ML estimates for real and hypothetical materials (not first-principles results):

ML-r2SCAN with HSE06 band edges run on stannite-type CuZn2InSe4, Zn on the In site (remark: further charges may be stable) finished: charge-state transition level (0/-1) referenced to the VBM = 0.1 eV
ML-DFT-HSE06 run on BaMgAsF (P4/nmm), substitutional O on the F site (remark: further charges may be stable) finished: charge-state transition level (0/-1) referenced to the VBM = 0.1 eV
ML-r2SCAN with HSE06 band edges run on YGaO3 (Ibca), interstitial Y (remark: further charges may be stable) finished: charge-state transition level (0/-1) referenced to the VBM = 4.5 eV
ML-DFT-HSE06 run on GaTe (P6_3/mmc), substitutional N on the Te site (remark: further charges may be stable) finished: charge-state transition level (0/-1) referenced to the VBM = 0.1 eV
ML-r2SCAN with HSE06 band edges run on YLuO2Se (Cmc21), Se on O's site (remark: further charges may be stable) finished: charge-state transition level (0/-1) referenced to the VBM = 3.2 eV
ML-DFT-HSE06 run on CdZn4Se4S (Imm2), substitutional Li on the Cd site (remark: further charges may be stable) finished: charge-state transition level (0/-1) referenced to the VBM = 0.1 eV
ML-DD-RSH-CAM run on LiSeF5 (Cc), substitutional Mg on the Li site (remark: further charges may be stable) finished: charge-state transition level (0/-1) referenced to the VBM = 7.4 eV
ML-DFT-HSE06 run on chalcopyrite BeGeP2, substitutional Co on the Ge site (remark: further charges may be stable) finished: charge-state transition level (0/-1) referenced to the VBM = 0.4 eV
ML-DFT-HSE06 run on GaAlSb2 (R3m), substitutional Ni on the Ga site (remark: further charges may be stable) finished: charge-state transition level (0/-1) referenced to the VBM = 0.0 eV
ML-DFT-HSE06 run on Zn4P6N12S (I-43m), substitutional C on the N site (remark: further charges may be stable) finished: charge-state transition level (0/-1) referenced to the VBM = 2.4 eV
ML-DD-RSH-CAM run on KGaSnS4 (I-4), Fe on Ga's site (remark: further charges may be stable) finished: charge-state transition level (0/-1) referenced to the VBM = 2.3 eV
ML-r2SCAN with HSE06 band edges run on PrNdW2N6 (R3), vacancy on the W sublattice (remark: further charges may be stable; 4f levels left out) finished: charge-state transition level (0/-1) referenced to the VBM = 1.5 eV
ML-DFT-HSE06 run on BaS3 (P-42_1m), substitutional Ga on the S site (remark: further charges may be stable) finished: charge-state transition level (0/-1) referenced to the VBM = 1.4 eV
ML-DD-RSH-CAM run on MgCdTe2 (P-4m2), substitutional In on the Cd site (remark: further charges may be stable) finished: charge-state transition level (0/-1) referenced to the VBM = 2.5 eV
ML-DFT-HSE06 run on Ge3N4 (P63/m), Ce on Ge's site (remark: further charges may be stable) finished: charge-state transition level (0/-1) referenced to the VBM = 3.2 eV
ML-DD-RSH-CAM run on Ba2LaHO3 (P4/nmm), vacancy on the H sublattice (remark: further charges may be stable) finished: charge-state transition level (0/-1) referenced to the VBM = 4.6 eV
ML-DD-RSH-CAM run on Zn5TeS4 (I-4), substitutional N on the S site (remark: further charges may be stable) finished: charge-state transition level (0/-1) referenced to the VBM = 0.3 eV
ML-r2SCAN+rVV10 with HSE06 band edges run on CaSn2Te3 (I4/mmm), vacancy on the Sn sublattice (remark: further charges may be stable) finished: charge-state transition level (0/-1) referenced to the VBM = 0.0 eV
ML-DD-RSH-CAM run on BaF4 (P21/m), C on Ba's site (remark: further charges may be stable) finished: charge-state transition level (0/-1) referenced to the VBM = 5.2 eV
ML-DFT-HSE06 run on Mg3TeSe2 (Cc), substitutional Rh on the Mg site (remark: further charges may be stable) finished: charge-state transition level (0/-1) referenced to the VBM = 2.1 eV
ML-r2SCAN+rVV10 with HSE06 band edges run on GeSe (Pmn21), Mg on Se's site (remark: further charges may be stable) finished: charge-state transition level (0/-1) referenced to the VBM = 0.6 eV
ML-DFT-HSE06 run on Ag3Sn2Ge3Ga6 (I-43m), C on Ga's site (remark: further charges may be stable) finished: charge-state transition level (0/-1) referenced to the VBM = 0.2 eV
ML-r2SCAN with HSE06 band edges run on Na6Mo10O33 (P-1), vacancy on the Mo sublattice (remark: further charges may be stable) finished: charge-state transition level (0/-1) referenced to the VBM = 2.1 eV
ML-r2SCAN with HSE06 band edges run on YPO4 (I4_1/amd), substitutional Mg on the Y site (remark: further charges may be stable) finished: charge-state transition level (0/-1) referenced to the VBM = 1.3 eV
ML-DFT-HSE06 run on Be2ZnTe3 (Cc), Li on Be's site (remark: further charges may be stable) finished: charge-state transition level (0/-1) referenced to the VBM = 0.0 eV
ML-r2SCAN with HSE06 band edges run on CaAlF5 (C2/c), substitutional Ti on the Al site (remark: further charges may be stable) finished: charge-state transition level (0/-1) referenced to the VBM = 8.1 eV
ML-DFT-HSE06 run on Cu4SiP8 (I4_1/a), substitutional S on the P site (remark: further charges may be stable) finished: charge-state transition level (0/-1) referenced to the VBM = 1.5 eV
ML-DFT-HSE06 run on CaNi(CO3)2 (R-3), O vacancy (remark: further charges may be stable) finished: charge-state transition level (0/-1) referenced to the VBM = 4.8 eV
ML-DFT-HSE06 run on CuAlS2 (I-42d), Cu interstitial (remark: further charges may be stable) finished: charge-state transition level (0/-1) referenced to the VBM = 2.7 eV
ML-DFT-HSE06 run on Pb2(BO3)I (P321), vacancy on the I sublattice (remark: further charges may be stable) finished: charge-state transition level (0/-1) referenced to the VBM = 3.5 eV
ML-DD-RSH-CAM run on PdF4 (Fdd2), substitutional O on the F site (remark: further charges may be stable) finished: charge-state transition level (0/-1) referenced to the VBM = 4.4 eV
ML-r2SCAN+rVV10 with HSE06 band edges run on BaAgSb (P63/mmc), interstitial Cu (remark: further charges may be stable) finished: charge-state transition level (0/-1) referenced to the VBM = 0.4 eV